Estimated by a model fitted to DFT

film of cubic RuAl(100) on cubic Si(110) / ML-r2SCAN+rVV10 (remark: this method failed a lab check: work of separation) / ideal work of separation (W_sep) 6.2 J m⁻²
film of hexagonal Cr₂AlC(0001) on cubic LaRu₂(100) / ML-r2SCAN+rVV10 / ideal work of separation (W_sep) 4 J m⁻²
film of C15 LuIr₂(100) on cubic Rb₂SnCl₆(100) / ML-r2SCAN+rVV10 (remark: this method failed a lab check: work of separation) / ideal work of separation (W_sep) 0.6 J m⁻²
Pm-3m LaPd3(110) on P63/mmc InGaO3(11-20) / ML-r2SCAN+rVV10 (remark: this method failed a lab check: work of separation) / ideal work of separation (W_sep) 2.6 J m⁻²
film of tetragonal VNi₃(101) on hexagonal Mg(101̄0) / ML-r2SCAN+rVV10 / ideal work of separation (W_sep) 3.3 J m⁻²
film of orthorhombic V₃B₄(110) on fcc Pt(100) / ML-r2SCAN+rVV10 / ideal work of separation (W_sep) 4.8 J m⁻²
film of C49 ZrSi₂(010) on L12 Ni₃Si(100) / ML-r2SCAN+rVV10 / ideal work of separation (W_sep) 5.3 J m⁻²
I4/mcm Hf2Ge(112) on Fm-3m K2Pt(111) / ML-r2SCAN+rVV10 (remark: this method failed a lab check: work of separation) / ideal work of separation (W_sep) 1.9 J m⁻²
film of monoclinic TaSe₃(101̄) on rhombohedral Bi₂Se₃(0001) / ML-r2SCAN+rVV10 (remark: this method failed a lab check: work of separation) / ideal work of separation (W_sep) 0.2 J m⁻²
film of cubic LaRu₂(100) on trigonal Ho₂O₂Se(011̄1) / ML-r2SCAN+rVV10 (remark: this method failed a lab check: work of separation) / ideal work of separation (W_sep) 1.7 J m⁻²
film of cubic HfN(100) on tetragonal CoSn₂(100) / ML-r2SCAN+rVV10 / ideal work of separation (W_sep) 1.6 J m⁻²
film of cubic TiW(110) [bcc (110)] on orthorhombic Ti₃B₄(001) / ML-r2SCAN+rVV10 / ideal work of separation (W_sep) 3.5 J m⁻²
film of hexagonal Pt₂Si₃(0001) on hexagonal YCu₅(101̄0) / ML-r2SCAN+rVV10 / ideal work of separation (W_sep) 3.1 J m⁻²
film of trigonal Ge₂As₂Te₅(0001) on rhombohedral MgPSe₃(0001) / ML-r2SCAN+rVV10 / ideal work of separation (W_sep) 0.2 J m⁻²
F-43m BAs(111)B on R-3m CuRhO2(10-14) / ML-r2SCAN+rVV10 / ideal work of separation (W_sep) 3.1 J m⁻²
film of orthorhombic RuB₂(100) on tetragonal Sr₃Ti₂O₇(001) / ML-r2SCAN+rVV10 (remark: this method failed a lab check: work of separation) / ideal work of separation (W_sep) 1 J m⁻²